Surrogate-model predictions for possibly hypothetical materials (not first-principles results):

Ca2HfTiAl4O12 (P-1), substitutional gallium on the hafnium site (Ga_{Hf}), defect formation energy minimized over growth conditions by ML-r2SCAN with HSE06 band edges (remark: further charges may be stable) → E_form (EF at midgap) 0.77 eV
DyPt2S2 (I4/mmm), (001) surface by ML-DFT-r2SCAN → electron work function 5.01 eV
Rh(111)–1L-GeS interface by ML-r2SCAN+rVV10 with HSE06 band edges (remark: this method failed a lab check) → n-type Schottky barrier 0.89 eV
CuZn(110)–1L-PtS2 interface by ML-r2SCAN+rVV10 with HSE06 band edges (remark: this method failed a lab check) → n-type Schottky barrier 1.01 eV
Pt3Be deposited on a-HfO2 by ML-DFT-r2SCAN (remark: a learned potential made the glass; this method failed a lab check) → effective work function of the metal on the dielectric 4.86 eV
Sr2Sb2O7 (Ima2) by ML-DFT-r2SCAN → electronic part of the relative permittivity at the r²SCAN level 3.66
La4Cu3SnPO9 (P-1) by ML-DFT-r2SCAN → heat of formation -2.57 eV/atom
1L-WS2/a-Zr0.9La0.1O1.19N0.51 interface by ML-r2SCAN with hybrid band edges (remark: a learned potential made the glass; this method failed a lab check) → conduction-band offset ΔEc (barrier for electrons) 1.52 eV